Compound  Method  Remark  Electron injection barrier [eV]
Co₂Si(100)/Sr₂NBr(101̄4) interface  ML-r2SCAN+rVV10 with HSE06 band edges  this method failed a lab check  1.15